These calculated values have been blurred a little, so none is exact

Q: What does approximate HSE06 give for a pair made of N replacing O and interstitial H in alpha-Al2O3 (space group R-3c, no. 167)?
A: The charge-state transition level (+/0) under the CBM is 7.3 eV.

Task: estimate the approximate HSE06 result for N on C's site next to P on Si's site in 4H-SiC (space group P63mc).
Answer: charge-state transition level (2+/0) referenced to the VBM 1.79 eV

Q: What does approximate HSE06 give for a pair made of La replacing Hf and Ta replacing Hf in ferroelectric orthorhombic HfO2?
A: The binding energy for (La_Hf-Ta_Hf)^0 formed from La_Hf^- + Ta_Hf^+ (energy released on pairing) is 0.32 eV.

Task: estimate the approximate HSE06 result for a pair made of Al replacing Zr and Ta replacing Zr in monoclinic O2Zr (space group P21/c, no. 14).
Answer: binding energy for (Al_Zr-Ta_Zr)^0 formed from Al_Zr^- + Ta_Zr^+ (energy released on pairing) 0.34 eV

Task: estimate the approximate HSE06 result for a pair made of O replacing Se and Ta replacing W in 2H-Se2W.
Answer: charge-state transition level (0/−) referenced to the VBM 0.64 eV

Q: What does approximate HSE06 give for a pair made of Sn replacing In and W replacing In in GaInO4Zn (space group P2/m, no. 10) (ordered alloy) (remark: Sn_In–W_In(+4) may not be converged; W_In(+3) may not be converged)?
A: The binding energy for Fermi level in the middle of the gap (energy released on pairing) is -0.95 eV.

Q: What does approximate HSE06 give for a pair made of Cu replacing Zn and interstitial Li in OZn?
A: The binding energy for neutral defects (energy released on pairing) is 1.24 eV.

Q: What does approximate HSE06 give for a pair made of Zr replacing Si and interstitial Na in α-quartz O2Si?
A: The binding energy for neutral defects (energy released on pairing) is 1.24 eV.

Task: estimate the approximate HSE06 result for a pair made of Ga at a substitutional site and interstitial F in Ge.
Answer: binding energy for Fermi level at the valence band maximum (energy released on pairing) 0.87 eV

Task: estimate the approximate HSE06 result for the O–vacancy pair in diamond (C).
Answer: binding energy for (O_C-V_C)^2+ formed from O_C^+ + V_C^+ (energy released on pairing) 4.46 eV

Q: What does approximate r2SCAN give for Ar migration by the interstitial mechanism in Y3Al5O12 (space group Ia-3d) (garnet, charge 0) (remark: In r2SCAN a form with the displaced host atom further from the guest, or the host further rearranged, lies up to 0.5 eV below the lowest compact form)?
A: The three-dimensional migration energy is 0.84 eV.